Surrogate-model predictions

{"formula": "HfO2", "sg": "Pca21", "case": "Hf on O's site next to a vacancy of O", "xc": "ML-predicted HSE06", "pairing energy (Hf_O^2- + V_O^0 ⇌ (Hf_O-V_O)^2-, energy cost of separating the pair) [eV]": 1.55}